Calculated results with some random noise added

Formula; Symmetry; System; Functional; Remark; Result
wurtzite GaN; -; nearest-neighbour configuration of substitutional Si on the Ga site and substitutional Zn on the Ga site; approximate HSE06; -; neutral-state association energy 3.25 eV
diamond cubic Si; Fd-3m; In replacing a Si atom paired with S substituting for Si; approximate HSE06; -; binding energy for all-neutral constituents 2.1 eV
rutile TiO2; -; 1NN complex of the Ti vacancy with Nb at a site normally held by Ti; approximate HSE06; sensitive to the host's soft mode; Fermi-level-dependent binding energy at the host's own trapped electron's level 0.3 eV
HfO2; Pca21; substitutional Ti on the Hf site next to a vacancy on the Hf sublattice; approximate HSE06; "Ti_Hf–v_Hf(-5) may not be converged; Ti_Hf–v_Hf can rearrange into a lower defect; v_Hf(-4) may not be converged; v_Hf can rearrange into a lower defect"; binding energy (attraction positive) for Ti_Hf(-1) + v_Hf(-4) → Ti_Hf–v_Hf(-5) -0.75 eV
zinc-blende InP; -; nearest-neighbor pair of a missing P atom and Zn at an In site; approximate HSE06; -; pair binding energy (Zn_In(-1) + v_P(+3) → Zn_In–v_P(+2)) 1.26 eV
rhombohedral LaAlO3; -; complex of Sr at a La site and a H atom at an interstitial site; approximate HSE06; -; association energy for Sr_La(0) + H_i(+1) → Sr_La–H_i(+1) -0.2 eV
4H-SiC; -; Si monovacancy paired with one P atom in place of a host C atom at nearest-neighbour distance; approximate HSE06; "P_C–v_Si(-1) can rearrange into a lower defect; P_C–v_Si can rearrange into a lower defect; v_Si can rearrange into a lower defect"; association energy for P_C(+1) + v_Si(-2) → P_C–v_Si(-1) 3.38 eV
wurtzite AlN; P63mc; Li on Al's site next to O on N's site; approximate HSE06; -; binding energy of the +1 complex 0.68 eV
zinc-blende GaAs; -; Ga-on-As substitution adjacent to the Te-on-As substitution; approximate HSE06; -; complex binding energy with E_F at the valence band's top -0.33 eV
alpha-Al2O3; -; nearest-neighbour configuration of the Hf_Al substitutional defect and the Ge-on-Al substitution; approximate HSE06; -; stabilization energy of the pair in Ge_Al(-1) + Hf_Al(-1) → Ge_Al–Hf_Al(-2) 1.71 eV
C; Fd-3m; substitutional O on the C site directly beside Sn substituting for C; approximate HSE06; -; binding energy of the 0 complex 3.7 eV
beta-Ga2O3; C2/m; single Ga vacancy directly beside the H interstitial; approximate HSE06; "v_Ga–H_i(+2) can rearrange into a lower defect; the host may rearrange around v_Ga–H_i(+2); v_Ga–H_i can rearrange into a lower defect; v_Ga(+2) can rearrange into a lower defect; the host may rearrange around v_Ga(+2); v_Ga can rearrange into a lower defect"; binding energy with the Fermi level at the host's own trapped hole's level 1.1 eV
hexagonal La2O3; -; one Hf atom in place of a host La atom and Al at a site normally held by La side by side; approximate HSE06; -; association energy for Al_La(0) + Hf_La(+1) → Al_La–Hf_La(+1) 0.18 eV
Hf0.5Zr0.5O2 in hafnia's polar orthorhombic form, with Hf and Zr in alternate (001) planes; -; Ga on Hf's site next to Y on Hf's site; approximate HSE06; the host may rearrange around Ga_Hf–Y_Hf(0); binding energy for all-neutral constituents 0.55 eV
litharge-type SnO; -; 1NN complex of the O monovacancy with one In atom in place of a host Sn atom; approximate HSE06; -; equilibrium binding energy at the valence band's top 0.52 eV
crystalline InGaZnO4, with Ga and Zn ordered in rows; -; gallium vacancy beside nitrogen at an oxygen site; approximate HSE06; "the host may rearrange around N_O–v_Ga(0); the host may rearrange around v_Ga(0); v_Ga can rearrange into a lower defect"; binding energy (positive if they attract) (between neutral defects) 3.4 eV
rutile SnO2; -; Sn vacancy directly beside a single Ta atom replacing Sn; approximate HSE06; "Ta_Sn–v_Sn can rearrange into a lower defect; v_Sn can rearrange into a lower defect"; fixed-charge binding energy for Ta_Sn(+1) + v_Sn(-3) → Ta_Sn–v_Sn(-2) 2.59 eV
α-quartz SiO2; P3221; P on Si's site next to a vacancy of Si; approximate HSE06; "P_Si–v_Si(-3) may not be converged; v_Si(-4) may not be converged"; binding energy (positive if they attract) (P_Si(+1) + v_Si(-4) → P_Si–v_Si(-3)) 4.09 eV
monoclinic ZrO2; -; complex of Ga at a site normally held by Zr and the Si-on-Zr substitution at nearest-neighbour separation; approximate HSE06; -; binding energy (positive if they attract) (Ga_Zr(0) + Si_Zr(0) → Ga_Zr–Si_Zr(0)) 0.87 eV